Rough figures, taken from calculations and perturbed at random

formula, system, theory, pair binding energy (positive if bound) for neutral defects [eV]
corundum (aluminium oxide), Si_Al–Ga_Al pair, approximate HSE, 0.4